Machine-learning estimates, not calculations

## CoPt(101) (P4/mmm)/SrGa$_4$(112) (I4/mmm) junction
ML-estimated r2SCAN+rVV10 results
ideal work of separation: 2.69 J/m2

## Pm-3n Nb3Pt(110) on Fm-3m ThGe(100)
ML-estimated r2SCAN+rVV10 results
ideal work of separation: 3.11 J/m2

## P-3m1 BaMg2As2(0001) on P-3m1 MgBr2(0001)
ML-estimated r2SCAN+rVV10 results
ideal work of separation: 0.24 J/m2

## P6/mmm ScB2(0001) on Cmcm ZrTe5(010)
ML-estimated r2SCAN+rVV10 results
ideal work of separation: 1.85 J/m2